# Neural-network predictions

With ML-r²SCAN+rVV10 with HSE06 band edges, we obtain for Br_Te in H2 S1 Sn1 Sr5 Te6 [P2, No. 3] (remark: further charges may be stable) an acceptor level (-1/0) above Ev of 1.19 eV.

With ML-hybrid DFT (HSE06), we obtain for N_C in H11C8N3 [P4/mbm, No. 127] (remark: further charges may be stable) an acceptor level (-1/0) above Ev of 2.29 eV.

Calculations on Sr on Bi's site in Sr2BiSbO6 [C2/m] with ML-r²SCAN with HSE06 band edges (remark: further charges may be stable) yield an acceptor level (-1/0) above Ev of 0.32 eV.

With ML-r²SCAN with HSE06 band edges, we obtain for Cl_O in layered LiNbO2 (remark: further charges may be stable) an acceptor level (-1/0) above Ev of 1.97 eV.

With ML-hybrid DFT (HSE06), we obtain for N_O in Lu2 O6 W1 [P321, No. 150] (remark: further charges may be stable) an acceptor level (-1/0) above Ev of 2.05 eV.

With ML-r²SCAN with HSE06 band edges, we obtain for Sn_O in sinoite (Si2ON2) (remark: further charges may be stable) an acceptor level (-1/0) above Ev of 4.22 eV.

Calculations on C_S in S2 W1 [P63/mmc, No. 194] with ML-DFT (r2SCAN) (remark: further charges may be stable) yield an acceptor level (-1/0) above Ev of 0.44 eV.

With ML-hybrid DFT (HSE06), we obtain for Mg_In in Cu2 Ga1 In1 Se2 Te2 [C2, No. 5] (remark: further charges may be stable) an acceptor level (-1/0) above Ev of 0.04 eV.

Calculations on Bi_Te in Ge1 Sn1 Te2 [R3m, No. 160] with ML-r²SCAN+rVV10 with HSE06 band edges (remark: further charges may be stable) yield an acceptor level (-1/0) above Ev of 0.00 eV.

With ML-r²SCAN with HSE06 band edges, we obtain for Al_C in C12H8MnN10 [Pbca, No. 61] (remark: further charges may be stable) an acceptor level (-1/0) above Ev of 1.83 eV.

With ML-r²SCAN+rVV10 with HSE06 band edges, we obtain for Br_Se in As2 S2 Se1 [P21/c, No. 14] (remark: further charges may be stable) an acceptor level (-1/0) above Ev of 1.49 eV.

With ML-hybrid DFT (HSE06), we obtain for O_i in Mo3 O12 Y2 [Pbcn, No. 60] (remark: further charges may be stable) an acceptor level (-1/0) above Ev of 3.36 eV.